Machine-learning estimates (not calculations).

## Ag8In2Cd (C2/m, no. 12)
ML-r2SCAN results
ε_2^inter(1.25 eV): 15.5

## Ca4C2SbS (Pc)
ML-r2SCAN results
ε_2^inter(1.25 eV): 3.71

## Ba2Cu7In (I-42m)
ML-r2SCAN results
ε_2^inter(1.25 eV): 28.5

## Ni3In2Bi5 (P2_1/m, no. 11)
ML-r2SCAN+rVV10 results
ε_2^inter(1.25 eV): 39.4

## YPd2Sn (P4/mmm, no. 123)
ML-r2SCAN results
ε_2^inter(1.25 eV): 26.1

## UPt7Hg2 (C2/m)
ML-r2SCAN results
ε_2^inter(1.25 eV): 42.3

## MnFeCo7Ir8Ru8W7 (Pmmm, no. 47)
ML-r2SCAN results
ε_2^inter(1.25 eV): 51.9

## La2Ir4Sb3 (I-4m2, no. 119)
ML-r2SCAN results
ε_2^inter(1.25 eV): 21.7

## Mg5Au6Al (Immm)
ML-r2SCAN results
ε_2^inter(1.25 eV): 32.4

## Mg2NiPd (Pbam, no. 55)
ML-r2SCAN results
ε_2^inter(1.25 eV): 21.3

## Ta11Y4B20 (Immm, no. 71)
ML-r2SCAN results
ε_2^inter(1.25 eV): 26.2

## Nb2Al3In3Ni24 (I-4m2, no. 119)
ML-r2SCAN results
ε_2^inter(1.25 eV): 51.7